Estimates, from a fitted model

# ML-estimated band-gap energy [eV]; ML-estimated energy of formation [eV atom⁻¹]
SnYbBO4 | 3.04 -2.76
Na0.2Rb0.8AsSe2 | 1.86 -0.67
CrFe6B2O12 | 1.20 -1.94
SiTeRh | 0.88 -0.53
ZrS1.6Se0.4 | 1.60 -1.72
LiSiP6 | 1.56 -0.30
Ir2Cl0.06F5.94 | 2.44 -1.33
NaTa3Se8 | 0.65 -0.87
Rb9FeBi13Se25 | 0.72 -0.66
SmCd2GaTe5 | 1.09 -0.79
SbGaLa4Se9 | 1.57 -1.68
BiF0.1Cl0.9O [No. 129] | 3.38 -1.41
CoHgSCl | 1.94 -0.58
Mn0.05Co0.95Cr2O4 | 2.76 -2.13
Ti0.965Te0.05S2 [No. 164] | 0.61 -1.42
Mn3Pt0.5Cu1.5O8 | 0.97 -1.52
Rb2PtI4 | 1.43 -1.08
Ba2GdInSe4.8S0.2 | 2.30 -1.84
ZnPb0.05Hg2.95S2Cl4 | 2.59 -0.81
InAs0.84Sb0.16 | 0.24 -0.26
Na2MnGe2S6 | 2.44 -0.86
Rb0.3K1.7VAgS4 | 1.80 -1.01
Te2TlTm0.05Yb0.95 [No. 166] | 0.82 -1.07
VOCl0.85I0.15 | 1.89 -2.11
Er0.01Nd9.99Se14O | 1.98 -2.28
Zn4As2I3 [No. 205] | 2.30 -0.54
HfTe0.17Se1.83 | 0.81 -1.43
Rb3NaSi3Se8 [P4/nbm] | 2.78 -1.04
Sr2YbTaO6 | 3.96 -3.53
PtSe0.99S0.01 | 0.81 -0.33
Nd3AsS5Br2 | 2.49 -1.81
BaNaCl3 | 7.55 -2.62